According to ML-r2SCAN+rVV10 with HSE06 band edges, cadmium(0001) in contact with magnesium oxide (110) (rock salt type) has an electron barrier of 2.96 eV.
According to ML-r2SCAN+rVV10, a-(HfO2)0.477(SiO2)0.342(TiO2)0.145(Al2O3)0.036 (remark: a learned potential made the glass) has a Young's modulus of 107 GPa.
According to ML-PBEsol, Co3RuN (Pm-3m) has a phonon-limited resistivity at 300 K of 42.2 μΩ cm.
According to ML-r2SCAN, RuCa6O8 (Fm-3m, #225) (remark: without LO-TO splitting) has a top optical phonon of 554 cm-1.
At the ML-r2SCAN+rVV10 with HSE06 band edges level, hafnium silicate (110) covered by Pd13Te3(100) (remark: this method failed a lab check) shows an electron barrier of 2.72 eV.
According to ML-r2SCAN+rVV10, NbRbSe2 (R3m, #160) (at 300 K) has an isotopically pure lattice thermal conductivity of 6.3 W/(m K).
At the ML-r2SCAN and r2SCAN+rVV10 level, Hg6Cd3Te9As8S3 (Cc, #9) shows an electronic permittivity of 12.9.
At the ML-r2SCANh level, Li4ZnTeO6 (C2) shows an electronic permittivity of 3.25.
At the ML-r2SCAN+rVV10 level, VSiSe3 (Amm2, #38) shows a predicted band gap of 0.59 eV.
At the ML-r2SCAN level, RhCuCoGa3 (11-1) (Pm, #6) shows a work function of 4.59 eV.
According to ML-r2SCAN+rVV10, P42/mnm SnO2(110) on Fm-3m NbC(100) (remark: this method failed a lab check) has a work of separation of 1.64 J/m².
According to ML-HSE06 + SOC, the magnesium selenide/indium arsenide heterojunction grown on InSb(001) (remark: this method failed a lab check) has an electron barrier from the first layer into the second of -1.39 eV.
According to ML-HSE06, AlScSrTe4 (Pnma, #62) (remark: without LO-TO splitting) has a top optical phonon of 361 cm-1.
At the ML-r2SCAN level, Al2BaO4 (11-20) (R3m, #160) shows an ionization energy of 5.36 eV.
At the ML-HSE06 level, an Ag-on-In antisite (Ag_In) in InAlAg2O4 (P-3m1, #164) (remark: further charges may be stable) shows a transition level above valence band (0/-1) of 1.24 eV.
According to ML-r2SCAN, Ta3Rb2I9 (C2/m, #12) has an energy of formation of -0.91 eV/atom.
At the ML-r2SCAN+rVV10 level, a-Al0.74La0.26O1.25N0.17 (remark: a learned potential made the glass) shows a Young's modulus of 119 GPa.
According to ML-r2SCAN, Zr in the Rh matrix (T = 650 K) has a free energy of segregation to grain boundaries of -0.55 eV.
According to ML-r2SCAN+rVV10, YNi2(110) grown on strontium titanate (110) (remark: this method failed a lab check) has a work of separation of 2.20 J/m².
At the ML-r2SCAN level, Co60Fe16B24 amorphous alloy (at.%) (remark: a learned potential made the glass; the modulus is about 15% above a fully relaxed glass's) shows a Young's modulus of 190 GPa.
According to an ML model of a dielectric-dependent hybrid + SOC, the LaAl0.5Y0.5O3/La0.5Bi0.5ScO3 heterojunction grown on LaYO3(001) (remark: this method failed a lab check) has an electron barrier from the first layer into the second of -2.02 eV.
At the ML-HSE06 level, a-Ga14Ge14Si12Te28Se32 (at.%) (remark: a learned potential made the glass) shows a predicted gap without tail states of 1.86 eV.
According to ML-r2SCAN, the Ti3Rh5/zinc oxide (000-1) interface has an interface energy of -0.52 J/m².
At the ML model of a dielectric-dependent hybrid + SOC level, the lanthanum lutetium oxide/Ba0.5Pb0.5SnO3 heterojunction grown on SrZr0.5Hf0.5O3(001) (remark: this method failed a lab check) shows a hole barrier from the first layer into the second of 0.44 eV.
At the ML-r2SCAN level, Ti at infinite dilution in bcc In shows a heat of solution from its element of 0.25 eV.
At the ML-r2SCAN with hybrid band edges level, a-Lu0.8B0.2O1.5 on a 4H-SiC substrate (remark: a learned potential made the glass; this method failed a lab check) shows an electron barrier of 0.50 eV.
At the ML-r2SCAN level, HfNb2Ge (P6_3/mmc, #194) shows a shear modulus of 57 GPa.
At the ML-PBEsol level, Fe5SrSiB3 (01-11) (P3m1, #156) shows a surface energy of 2.03 J/m2.
At the ML model of the study of adsorption in HSE06 (starting from r2SCAN's structures) level, the (100) surface of MnAg3Pt2Au12 (C2/m) shows an adsorption energy of H by HSE06 of -0.04 eV.
According to ML-r2SCAN+U+rVV10, Co2InF12 (P-1, #2) has a hole mass of 15.3 m_e.
According to an ML model of a dielectric-dependent hybrid + SOC, the β-Al0.5In0.25Ga1.25O3/β-(Al0.75Ga0.25)2O3 heterojunction grown on β-Al0.25Ga1.75O3(001) (remark: this method failed a lab check) has a hole barrier from the first layer into the second of 0.36 eV.
At the ML-r2SCAN+rVV10 with HSE06 band edges level, iridium(001) in contact with potassium chloride (001) (rock salt type) shows an electron barrier of 3.19 eV.